Note: every value here is a machine-learned estimate of the named method's result; none was calculated or measured. Some random noise has been added.

The ML-predicted r2SCAN value of the work of separation (relaxed, with the impurity staying on whichever surface gives the lower energy) for Au(111) in contact with FeSi-type CoSi(110) across an interface containing 2.5 atoms/nm² of N (remark: not checked against measurements) is 1.5 J/m2.
For the defect-pair binding energy (all species neutral, positive for attraction) of a single N atom replacing As with a single Al interstitial as its nearest neighbour in zinc-blende BAs, ML-predicted HSE06 yields 3.17 eV.
For the nearest-neighbour configuration of C substituting for O and an extra Mo atom between lattice sites in La2O3 (P-3m1), the neutral-pair binding energy expected from ML-predicted HSE06 is 5.0 eV.
We report the ML-predicted r2SCAN segregation energy per atom (most stable interface position minus a position inside the semiconductor) for interstitial Hf at the buried interface of PtTe2 (relaxed from COD 1537197)-covered Si(110) (remark: an idealized interface) as -3.08 eV.
If you need the minimum segregation energy (interface minus semiconductor interior, at the most favourable site) for an interstitial Ti atom at the interface of Yb3Ge5 on Si(111) (remark: an idealized interface), ML-predicted r2SCAN gives -0.6 eV.
[ML-predicted r2SCAN] The best-site segregation energy for the Ni_i defect at the interface of amorphous Sc0.9Hf0.1O1.55 on Si(001) (remark: an idealized interface; a learned potential made the glass) is 0.1 eV.
The value we adopt for the ML-predicted r2SCAN dopant segregation energy of Ru at an interstitial site at the boundary between Si(111) and a film of Zn (hcp) (remark: an idealized interface) is -2.22 eV.
According to ML-predicted r2SCAN+rVV10, the relaxed separation energy per unit area for the Au(111)/FeSi-type RhSi(001) interface with a sheet density of 8.2e14 Cl atoms per cm² (remark: this method has passed no lab check, and failed one on pairs that react) equals 0.5 J/m².
Going by ML-predicted r2SCAN, the segregation energy per atom (most stable interface position minus a position inside the semiconductor) for Ta at an interstitial site at the interface that Ge(111) forms with Gd5Si3 (relaxed from COD 1533596) (remark: an idealized interface) should be -4.0 eV.
The ML-predicted HSE06 value of the neutral-pair binding energy (positive when the pair is more stable than its separate neutral parts) for the nearest-neighbour pair of In occupying one Si site and substitutional Br on the Ge site in SiGe is about 2.1 eV.
